At the ML-r²SCAN+rVV10 level, amorphous Zr89P11 oxide (remark: a learned potential made the glass) shows a formation energy of -3.5 eV/atom.

At the ML-r²SCAN+rVV10 level, amorphous Al38As9Sb6Te47 (remark: a learned potential made the glass) shows a formation energy of -0.3 eV/atom.

At the ML-r²SCAN+rVV10 level, amorphous hafnium aluminum barium oxynitride (Al/(Hf+Al+Ba) = 0.24, Ba/(Hf+Al+Ba) = 0.21, N/(N+O) = 0.29) (remark: a learned potential made the glass) shows a formation energy of -2.9 eV/atom.

According to ML-r²SCAN+rVV10, amorphous Sb43Se42Te15 (remark: a learned potential made the glass) has a formation energy of -0.1 eV/atom.